Neural-network predictions for known or invented materials

Crystal  Space group  Functional  Remark  Result
In0.625Al0.1875Ga0.1875As/GaSb heterostructure, coherently strained to (001)-oriented AlP  -  ML-HSE06 + SOC  this method failed a lab check  hole barrier from the first layer into the second -1.0 eV
RhPd2Al6Ho2Li  Pmm2  ML-DFT-r2SCAN  -  shear modulus 56 GPa